Surrogate-model predictions

At the ML-estimated r²SCAN+rVV10 level, the TiO₂(110) [P4₂/mnm]/rhombohedral TlBiS₂(0001) interface shows an interfacial work of separation of 0.26 J/m2.
At the ML-estimated r²SCAN+rVV10 level, the orthorhombic Cr₃C₂(001)/hexagonal Hf(101̄0) interface shows an interfacial work of separation of 4.43 J/m2.
At the ML-estimated r²SCAN+rVV10 level, the face-centered cubic Pt(111)/rhombohedral InSe(0001) interface (remark: this method failed a lab check: work of separation) shows an interfacial work of separation of 0.86 J/m2.
According to ML-estimated r²SCAN+rVV10, the tetragonal BaWO₄(001)/trigonal MgBe₂N₂(101̄1) interface has an interfacial work of separation of 0.66 J/m2.
According to ML-estimated r²SCAN+rVV10, the tetragonal Ba₂OTe(001)/tetragonal AgLaOS(001) interface has an interfacial work of separation of 0.91 J/m2.
At the ML-estimated r²SCAN+rVV10 level, Pt(001) on Li3PO4(010) (lithiophosphate structure) (remark: this method failed a lab check: a work of adhesion's change between two substrates) shows an interfacial work of separation of 0.76 J/m2.
At the ML-estimated r²SCAN+rVV10 level, the tetragonal SnO₂(110)/chalcopyrite AgInTe₂(001) interface shows an interfacial work of separation of 1.14 J/m2.
According to ML-estimated r²SCAN+rVV10, the orthorhombic PtGe₂(010)/tetragonal CuAlSe₂(110) interface (remark: this method failed a lab check: work of separation) has an interfacial work of separation of 1.05 J/m2.
According to ML-estimated r²SCAN+rVV10, the monoclinic TaSb₂(201̄)/rhombohedral Ni₃Se₂(101̄1) interface has an interfacial work of separation of 0.94 J/m2.
According to ML-estimated r²SCAN+rVV10, Fe(110) bonded to YOF(0001) (rhombohedral oxyfluoride type) (remark: this method failed a lab check: a work of adhesion's change between two substrates) has an interfacial work of separation of 0.63 J/m2.
At the ML-estimated r²SCAN+rVV10 level, the orthorhombic Ru₅Si₃(010)/hexagonal LaSeF(101̄2) interface (remark: this method failed a lab check: work of separation) shows an interfacial work of separation of 1.88 J/m2.
At the ML-estimated r²SCAN+rVV10 level, the tetragonal InBi(001)/monoclinic Nb₂Se₃(101̄) interface shows an interfacial work of separation of 0.4 J/m2.